{"formula": "Sn in Al at 450 K", "xc": "ML-r2SCAN", "segregation free energy at grain boundaries (ΔF_seg) [eV]": -0.67}
{"formula": "LaTiSbO6", "sg": "P-31c, #163", "xc": "ML-r2SCAN", "estimated band-gap energy [eV]": 3.57}
{"formula": "K3Sc3Te2O12", "sg": "Ia-3d, #230", "xc": "ML-r2SCANh", "static relative permittivity": 9.6}
{"formula": "TaNi2Ga on ZnO(0001)", "xc": "ML-r2SCAN", "interfacial energy [J/m2]": 0.04}
{"formula": "La6Ti12Tc9Ge3B8", "sg": "P-3m1", "xc": "ML-r2SCAN", "ΔEf [eV per atom]": -0.57}
{"formula": "BaNd2MnO5", "sg": "I4/mcm", "case": "(102) surface", "xc": "an ML model of the study of adsorption in HSE06 (starting from r2SCAN+rVV10's structures)", "S adsorption energy (HSE06) [eV]": -1.00}
{"formula": "V2Te3(20-1) slab", "sg": "C2/m, #12", "xc": "ML-rev-vdW-DF2", "WF [eV]": 4.91}
{"formula": "La", "sg": "I-43m", "case": "dilute Ag solute", "xc": "ML-r2SCAN", "solution energy relative to the elemental solute [eV]": -0.08}
{"formula": "RuAl(110) on LiF(110) (rock salt structure)", "xc": "ML-r2SCAN+rVV10", "remark": "this method failed a lab check", "work of separation [J/m2]": 0.61}
{"formula": "Gd10S19(110) slab", "sg": "P42/n, #86", "case": "from the bulk band edges", "xc": "ML-HSE06", "ionisation energy [eV]": 4.86}
{"formula": "Sn7SiO16(0001) slab", "sg": "P3, #143", "case": "from the bulk band edges", "xc": "ML-HSE06", "ionisation energy [eV]": 9.53}
{"formula": "Y2Mo6PbSe9", "sg": "Immm, #71", "xc": "ML-r2SCAN and r2SCAN+rVV10", "static relative permittivity": 33.9}
{"formula": "Th4TiGaGe7W7C4", "sg": "P3m1, #156", "xc": "ML-r2SCAN+rVV10", "bulk modulus B [GPa]": 178}
{"formula": "cubic NaBr(100)/orthorhombic YCrO3(001) heterostructure", "xc": "ML-r2SCAN+rVV10 with HSE06 band edges", "valence band offset Ev(NaBr) − Ev(YCrO3) [eV]": -1.45}
{"formula": "Mg3SeS2", "sg": "C2, #5", "xc": "ML-r2SCAN", "electronic contribution to the dielectric constant from r2SCAN": 3.94}
{"formula": "ZrAs/Si(001)", "xc": "ML-r2SCAN", "interfacial energy [J/m2]": 1.12}